Machine-learning estimates, not calculations

Hf5Al3N(0001)/NiAl(110) | ML-predicted r2SCAN+rVV10 | work of interfacial separation: 3.3 J/m2
Cmcm Fe3Al2Si4(010) on F-43m InP(110) | ML-predicted r2SCAN+rVV10 (remark: this method failed a lab check: work of separation) | work of interfacial separation: 1.7 J/m2
P6/mmm TaB2(10-12) on P4/nmm HfSiS(001) | ML-predicted r2SCAN+rVV10 | work of interfacial separation: 1.4 J/m2
Bi(0001)/ZnF2(100) | ML-predicted r2SCAN+rVV10 (remark: this method failed a lab check: work of separation) | work of interfacial separation: 0.3 J/m2
NbAs2(001)/Si2N2O(110) | ML-predicted r2SCAN+rVV10 (remark: this method failed a lab check: work of separation) | work of interfacial separation: 2.4 J/m2
Sr2TiO4(110)/SrZn2P2(10-11) | ML-predicted r2SCAN+rVV10 | work of interfacial separation: 0.7 J/m2
R-3m Pt2Te3(0001) on P42/nmc ZrO2(100) | ML-predicted r2SCAN+rVV10 (remark: this method failed a lab check: work of separation) | work of interfacial separation: 0.5 J/m2
P-3m1 BaMg2Sb2(0001) on P-3m1 PtS2(0001) | ML-predicted r2SCAN+rVV10 | work of interfacial separation: 0.6 J/m2
Pmmn Cu3Sn(021) on P42/mnm RuO2(101) | ML-predicted r2SCAN+rVV10 | work of interfacial separation: 1.4 J/m2
Ti3O(0001)/Ag3Sn(100) | ML-predicted r2SCAN+rVV10 | work of interfacial separation: 3.3 J/m2
HoRh(110)/Bi2O2Se(103) | ML-predicted r2SCAN+rVV10 (remark: this method failed a lab check: work of separation) | work of interfacial separation: 2.4 J/m2
In4Se3(010)/Ag2GeS3(010) | ML-predicted r2SCAN+rVV10 | work of interfacial separation: 0.3 J/m2